Estimated by a model fitted to DFT

Compound, Symmetry, Case, Theory, Remark, Result
alpha-quartz SiO2, P3221, Ge on Si's site next to P on Si's site, ML-HSE, -, E_bind for EF at the CBM (positive if bound) 0.53 eV
zinc-blende ZnS, -, Be–Cr complex (Be_i–Cr_i), ML-predicted HSE, shallow levels aren't counted, trap level Et − Ev (0/+) 2.59 eV
beta-Si3N4, -, Hf–Sr complex (Hf_Si–Sr_Si), ML-estimated HSE, shallow levels aren't counted, trap depth Ec − Et (-/0) 4.03 eV
bixbyite In2O3, -, Mo–Ti complex (Mo_In–Ti_In), ML-HSE, shallow levels aren't counted, trap level Et − Ev (2+/3+) 2.07 eV
monoclinic HfO2, P21/c, Mo–Fe complex (Mo_Hf–Fe_i), ML-predicted HSE, -, E_bind for (Mo_Hf-Fe_i)^2+ from Mo_Hf^+ + Fe_i^+ (positive if bound) 0.08 eV
AlN, -, Fe–Mg complex (Fe_Al–Mg_Al), ML-HSE, -, E_bind for (Fe_Al-Mg_Al)^0 from Fe_Al^0 + Mg_Al^0 (positive if bound) 0.5 eV
InP, -, Ca–S complex (Ca_In–S_P), estimated HSE, -, E_bind for (Ca_In-S_P)^0 from Ca_In^- + S_P^+ (positive if bound) 0.64 eV
theta-Al2O3, -, N–Si complex (N_O–Si_O), surrogate HSE, -, E_bind for (N_O-Si_O)^0 from N_O^0 + Si_O^0 (positive if bound) 2.09 eV
romarchite (SnO), -, Ag–Be complex (Ag_Sn–Be_Sn), ML-HSE, -, E_bind for (Ag_Sn-Be_Sn)^- from Ag_Sn^- + Be_Sn^0 (positive if bound) 0.28 eV
α-quartz GeO2, -, S–Cu complex (S_O–Cu_i), ML-HSE, -, E_bind for (S_O-Cu_i)^- from S_O^0 + Cu_i^- (positive if bound) 0.62 eV
hexagonal BN, -, Be–Nb complex (Be_B–Nb_B), surrogate HSE, -, E_bind for (Be_B-Nb_B)^+ from Be_B^- + Nb_B^2+ (positive if bound) 2.2 eV
wurtzite ZnO, P63mc, C on O's site next to Sn on Zn's site, ML-estimated HSE, shallow levels aren't counted, trap level Et − Ev (+/2+) 0.73 eV
monoclinic ordered Hf0.5Zr0.5O2, Pc, "Co–K complex (Co_i–K_i), modeled as an ordered alloy", ML-HSE, shallow levels aren't counted, trap level Et − Ev (2+/3+) 2.53 eV
monoclinic ZrO2, P21/c, Cl on O's site next to Si on O's site, estimated HSE, -, E_bind for (Cl_O-Si_O)^- from Cl_O^+ + Si_O^2- (positive if bound) 0.79 eV
Si, -, Sc–Ni complex (Sc_Si–Ni_i), ML-estimated HSE, -, E_bind for (Sc_Si-Ni_i)^+ from Sc_Si^+ + Ni_i^0 (positive if bound) 0.97 eV
diamond (C), -, N–F complex (N_C–F_i), ML-predicted HSE, shallow levels aren't counted, trap level Et − Ev (-/0) 4.62 eV
zinc-blende GaAs, F-43m, Fe on Ga's site next to Lu on Ga's site, surrogate HSE, -, E_bind for EF at the VBM (positive if bound) 0.09 eV
Ge, -, Al–O complex (Al_Ge–O_Ge), estimated HSE, shallow levels aren't counted, trap level Et − Ev (0/+) 0.34 eV
MgO, -, K–Sc complex (K_Mg–Sc_Mg), estimated HSE, -, E_bind for (K_Mg-Sc_Mg)^+ from K_Mg^0 + Sc_Mg^+ (positive if bound) 0.15 eV
4H-SiC, P63mc, Cl on C's site next to Sc on Si's site, surrogate HSE, shallow levels aren't counted, trap level Et − Ev (-/0) 2.84 eV
hexagonal BeO, P63mc, "Br interstitial migration, wurtzite, +1 charge state", estimated r²SCAN, -, migration barrier 1.81 eV
InGaZnO4, P2/m, "Ag on Ga's site next to P on In's site, an ordered alloy", estimated HSE, -, E_bind for (Ag_Ga-P_In)^2+ from Ag_Ga^0 + P_In^2+ (positive if bound) 0.64 eV
Cu2O, Pn-3m, "Ta migration by the interstitial mechanism, cuprite, charge +2", ML-HSE, -, migration barrier 0.84 eV
rhombohedral LaAlO3, R-3c, "Fe interstitial migration, rhombohedral, +2 charge state", surrogate r²SCAN, -, migration barrier 1.93 eV